Estimated by a model fitted to DFT

Formula & Space group & Case & Method & Remark & Result \\
\hline
β-Ga2O3 & - & first-neighbour pair formed by interstitial Mn and one N atom in place of a host O atom & ML-predicted HSE06 & shallow levels aren't counted & depth of the +2/+1 level below the CBM 2.04 eV \\
3C-SiC & - & 1NN complex of the V_Si defect with Pt occupying one C site & surrogate HSE06 & - & binding energy (positive if they attract) (Pt_C(+3) + v_Si(0) → Pt_C–v_Si(+3)) 5.27 eV \\
monoclinic ZrO2 & - & nearest-neighbour configuration of P on the Zr sublattice and one C atom in place of a host O atom & estimated HSE06 & - & complex binding energy, C_O(-2) + P_Zr(+1) → C_O–P_Zr(-1) 2.25 eV \\
α-quartz SiO2 & P3221 & As on the O sublattice in the first coordination shell of the As-on-O substitution & estimated HSE06 & - & pair binding energy for a Fermi level at the conduction band's bottom -0.05 eV \\
alpha-Al2O3 & R-3c & single K interstitial and the Mg-on-Al substitution side by side & estimated HSE06 & shallow levels aren't counted & transition level above valence band (+1/0) 0.43 eV \\
InGaZnO4 & P2/m & first-neighbour pair formed by an empty Zn lattice site and Zn substituting for Ga, an ordered alloy & ML-estimated HSE06 & - & stabilization energy of the pair in Zn_Ga(-1) + v_Zn(-2) → Zn_Ga–v_Zn(-3) -0.69 eV \\
m-HfO2 & - & Re at a site normally held by Hf with a vacant O site as its nearest neighbour & surrogate HSE06 & shallow levels aren't counted & ε(-1/-2) above the valence band maximum 4.9 eV \\
wurtzite GaN & - & 1NN complex of a single F atom replacing N with an extra Fe atom between lattice sites & ML-predicted HSE06 & - & binding energy (positive if they attract) (F_N(+2) + Fe_i(+2) → F_N–Fe_i(+4)) -1.85 eV \\